Machine-learning estimates, not calculations

According to ML-predicted hybrid DFT (HSE06), nitrogen on a lattice site complexed with the vanadium interstitial in diamond (carbon) (remark: shallow levels aren't counted) has a (-/0) CTL above the VBM of 4.95 eV.
At the surrogate DFT (r2SCAN) level, Fe migration by the interstitial mechanism in HfO2 in P21/c (monoclinic, charge +3) shows a migration barrier of 3.34 eV.